| crystal | symmetry | system | theory | remark | result |
|---|---|---|---|---|---|
| Ba3AsCa2 | Pmmm | - | ML-r²SCAN+rVV10 | - | estimated band gap 0.00 eV |
| Li₃Ag₄Pd₇F₂₁ | #11 | at T = 300 K | ML-r²SCAN+rVV10 | - | lattice thermal conductivity κ_l in the absence of isotopic disorder 1.20 W/mK |
| CuMg₆MnO₈ | #123 | - | ML-r²SCAN+U | - | incompressibility 167 GPa |
| Na3AgAs5Se8 | I-4m2 | - | ML-r²SCAN+rVV10 | - | incompressibility 29.3 GPa |
| (110)-oriented LiTaN₂ surface | #122 | - | ML-r2SCAN | - | VBM depth below vacuum 4.63 eV |
| Y₄ThZrNi₃Ge₈Pd₃ | #115 | - | ML-r2SCAN | - | intraband plasma frequency 3.11 eV |
| BaF₂ | #62 | point defect S_F | ML-HSE06 | further charges may be stable | (1+/0) CTL above the VBM 3.23 eV |
| C7H15N3O5 | P21 | - | ML-r²SCAN+rVV10 | - | effective mass of holes 10.7 m₀ |
| TaY on amorphous ZrO2 with 7 O/nm² between them | - | - | ML-r2SCAN | a learned potential made the glass; this method failed a lab check | effective work function of the metal on the dielectric 3.50 eV |
| RbTl2BSe3 | P21/m | - | ML-r2SCAN | - | ion-clamped dielectric constant (r²SCAN) 6.38 |
| Ca2FeCo3Ge4 | I-43d | - | ML-r2SCAN | - | electrical resistivity at 300 K 49 μΩ cm |
| BeZn₂O₃ | #44 | point defect Na_Zn | ML-r²SCAN with HSE06 band edges | further charges may be stable | (0/1-) CTL above the VBM 0.78 eV |
| tetragonal Hf₃Te₂(001) on top of orthorhombic YCuS₂(001) | - | - | ML-r²SCAN+rVV10 with HSE06 band edges | this method failed a lab check | n-type Schottky barrier 0.93 eV |
| GaSb/Mg₀.₁₈₇₅Cd₀.₈₁₂₅Se, (001) orientation, at the in-plane lattice constant of GaSb | - | - | ML-HSE06 + spin-orbit coupling | this method failed a lab check | electron barrier from GaSb into Cd₀.₈₁₂₅Mg₀.₁₈₇₅Se -0.47 eV |
| Ga₃Ge₂Pt₃₅ | #173 | - | ML-r2SCAN | - | formation energy per atom -0.16 eV/atom |
| InAs/Ga₀.₁₈₇₅In₀.₈₁₂₅P, (001) orientation, at the in-plane lattice constant of In₀.₂₅Al₀.₇₅Sb | - | - | ML-HSE06 + spin-orbit coupling | this method failed a lab check | hole barrier from InAs into In₀.₈₁₂₅Ga₀.₁₈₇₅P 0.11 eV |